Machine-learning estimates, not calculations

| Formula | Method | Remark | Result |
|---|---|---|---|
| hexagonal Ti (0001) grown on bcc V (100) | ML-predicted r2SCAN+rVV10 | - | separation work 4.3 J m-2 |
| hexagonal AlB₂ (0001) grown on tetragonal Tb₂O₂Te (103) | ML-predicted r2SCAN+rVV10 | this method failed a lab check: work of separation | separation work 1.2 J m-2 |
| cubic VH₂ (110) grown on rhombohedral RbTbSe₂ (0001) | ML-predicted r2SCAN+rVV10 | this method failed a lab check: work of separation | separation work 0.3 J m-2 |
| P-62m Yb3Si5(10-11) on Cmcm ScSi(010) | ML-predicted r2SCAN+rVV10 | - | separation work 1.6 J m-2 |
| R-3m LiPb(10-11) on F-43m SiC(100) | ML-predicted r2SCAN+rVV10 | this method failed a lab check: work of separation | separation work 2.7 J m-2 |
| D0a TaNi₃ (010) grown on cubic MgPd (110) | ML-predicted r2SCAN+rVV10 | - | separation work 3.5 J m-2 |
| orthorhombic LaRh (010) grown on hexagonal TiB₂ (0001) | ML-predicted r2SCAN+rVV10 | - | separation work 3.2 J m-2 |
| P4/nmm BaHI(001) on P-6m2 GaSe(0001) | ML-predicted r2SCAN+rVV10 | - | separation work 0.2 J m-2 |
| Fm-3m Au(100) on Fd-3m PrPt2(100) | ML-predicted r2SCAN+rVV10 | - | separation work 2.9 J m-2 |
| cubic LaMg (100) grown on tetragonal ScVO₄ (101) | ML-predicted r2SCAN+rVV10 | this method failed a lab check: work of separation | separation work 2.5 J m-2 |
| Pm-3m CsCl(110) on I4/m Ba2CaWO6(101) | ML-predicted r2SCAN+rVV10 | - | separation work 0.7 J m-2 |
| rhombohedral Ni₃Se₂ (01-12) grown on cubic CoSi (100) | ML-predicted r2SCAN+rVV10 | - | separation work 1.1 J m-2 |
| bcc W (100) grown on tetragonal CaHCl (001) | ML-predicted r2SCAN+rVV10 | this method failed a lab check: work of separation | separation work 0.6 J m-2 |
| hexagonal ZrNi₃ (10-10) grown on tetragonal AgGaSe₂ (101) | ML-predicted r2SCAN+rVV10 | this method failed a lab check: work of separation | separation work 2.3 J m-2 |
| tetragonal BaS₃ (001) grown on cubic CaSe (100) | ML-predicted r2SCAN+rVV10 | - | separation work 0.3 J m-2 |
| rhombohedral CuAlO₂ (11-20) grown on hexagonal MoSe₂ (0001) | ML-predicted r2SCAN+rVV10 | - | separation work 0.5 J m-2 |
| interface between AgMg (110) and MnP-structured PdSi (011) | ML-predicted r2SCAN+rVV10 | this method has passed no lab check, and failed one on pairs that react | ideal work of separation (W_sep) 2.2 J m-2 |
| rutile IrO₂ (100) grown on cubic HoTe (100) | ML-predicted r2SCAN+rVV10 | - | separation work 3 J m-2 |
| cubic KMgF₃ (100) grown on cubic CaTe (100) | ML-predicted r2SCAN+rVV10 | - | separation work 0.5 J m-2 |
| cubic TiN (100) grown on 413 MAX phase AlTi₄N₃ (0001) | ML-predicted r2SCAN+rVV10 | - | separation work 3.1 J m-2 |
| TiSi₂ (001) (Fddd) grown on orthorhombic PbO (100) | ML-predicted r2SCAN+rVV10 | this method failed a lab check: work of separation | separation work 0.6 J m-2 |
| tetragonal Th₂N₂Te (103) grown on cubic PbSe (110) | ML-predicted r2SCAN+rVV10 | - | separation work 0.7 J m-2 |
| hexagonal Nb₄AlC₃ (0001) grown on tetragonal YSi₂ (001) | ML-predicted r2SCAN+rVV10 | - | separation work 4 J m-2 |
| trigonal Ni₂In₃ (0001) grown on hexagonal TaB₂ (10-11) | ML-predicted r2SCAN+rVV10 | - | separation work 1.9 J m-2 |
| orthorhombic ScSi (010) grown on hexagonal ZnS (10-10) [4H polytype] | ML-predicted r2SCAN+rVV10 | this method failed a lab check: work of separation | separation work 1.5 J m-2 |
| tetragonal Nb₃Si (100) grown on bcc Li (110) | ML-predicted r2SCAN+rVV10 | - | separation work 1.9 J m-2 |
| body-centered tetragonal In (110) grown on tetragonal WSi₂ (110) | ML-predicted r2SCAN+rVV10 | - | separation work 1.8 J m-2 |
| bcc Nb (100) grown on cubic Sr₃SnO (100) | ML-predicted r2SCAN+rVV10 | - | separation work 1.9 J m-2 |
| interface between CoAl (110) and V-terminated A15-structured V₃Si (001) | ML-predicted r2SCAN+rVV10 | this method has passed no lab check, and failed one on pairs that react | ideal work of separation (W_sep) 3.7 J m-2 |
| orthorhombic ScAlO₃ (100) grown on SiO₂ (100) (P4₁2₁2) | ML-predicted r2SCAN+rVV10 | - | separation work 3.4 J m-2 |
| P4/mmm TiAlN2(001) [rock salt (100)] on Pm-3n Mo3Ge(111) | ML-predicted r2SCAN+rVV10 | - | separation work 3.3 J m-2 |
| orthorhombic ZnGeN₂ (100) grown on monoclinic BiVO₄ (11-1) | ML-predicted r2SCAN+rVV10 | - | separation work 1.3 J m-2 |